1. Hf3Ti26W5C4N29 (R3m): ML-DFT (r2SCAN) E_coh 6.84 eV atom⁻¹
2. HfCe2N4 (Pmn21): ML-DFT (r2SCAN) E_coh 6.53 eV atom⁻¹
3. MgSc4In3 (Pmma): ML-DFT (r2SCAN) E_coh 3.55 eV atom⁻¹
4. Y2Sr9Ca (P4/mmm): ML-DFT (r2SCAN) E_coh 2.11 eV atom⁻¹
5. Ti2Ta2ZrTm2O14 (Cmcm): ML-DFT (r2SCAN) E_coh 7.27 eV atom⁻¹
6. Sn2TiPt (P4/mmm): ML-DFT (r2SCAN) E_coh 4.51 eV atom⁻¹
7. SrSbSe2Cl (C2/m): ML-r2SCAN+rVV10 E_coh 3.78 eV atom⁻¹
8. Pb2ZrSiO6 (R3m): ML-DFT (r2SCAN) E_coh 5.78 eV atom⁻¹